Task: estimate the ML-r2SCAN+rVV10 result for the ZrSiSe/ML HfS$_{2}$ junction.
Answer: unrelaxed separation energy per unit area 0.25 J m-2

Q: What does ML-r2SCAN+rVV10 give for the Hf(10$\bar{1}$0)/ML MoS$_{2}$ junction?
A: The unrelaxed separation energy per unit area is 3.59 J m-2.

Q: What does ML-r2SCAN meta-GGA give for CsKMo$_{3}$O$_{10}$ [P$\bar{1}$]?
A: The electron effective mass m* is 15.0 m₀.

Task: estimate the ML-r2SCAN meta-GGA result for Cu$_{2}$HgSiTe$_{2}$Mg$_{2}$ [P1].
Answer: modulus of rigidity (G) 22.1 GPa

Task: estimate the ML-r2SCAN meta-GGA result for Rh$_{2}$InGa [I4/mmm].
Answer: ħω_p 5.67 eV

Task: estimate the ML-r2SCAN meta-GGA result for amorphous Ni51W35B14 (remark: a learned potential made the glass).
Answer: formation energy 0.09 eV per atom

Task: estimate the ML-r2SCAN+rVV10 result for a-Hf$_{0.67}$Si$_{0.19}$La$_{0.14}$O$_{1.93}$ (remark: a learned potential made the glass).
Answer: density ρ 7.64 g/cm3

Q: What does ML-r2SCAN meta-GGA give for K6Ni3Sb2Se4 [Cmcm]?
A: The estimated band gap is 0.35 eV.

Q: What does ML-r2SCAN meta-GGA give for the (110) AlHfPd$_{6}$ surface [Fm$\bar{3}$m]?
A: The electron work function is 4.31 eV.

Q: What does ML-r2SCAN meta-GGA give for La$_{7}$ScNb$_{2}$V$_{14}$Ge$_{16}$ [Cm]?
A: The B$_{0}$ is 96 GPa.

Task: estimate the ML-r2SCAN+rVV10 with HSE06 band edges result for Pca21 ZrO2(110) on P21/c Ca3WO6(10-1).
Answer: valence band offset ΔE$_{v}$ (positive if lower in Ca$_{3}$WO$_{6}$) -0.03 eV

Task: estimate the ML-RPBE result for the (100) Be$_{2}$B surface [Fm$\bar{3}$m].
Answer: CO adsorption energy using the revised PBE functional of Hammer, Hansen and Nørskov -1.13 eV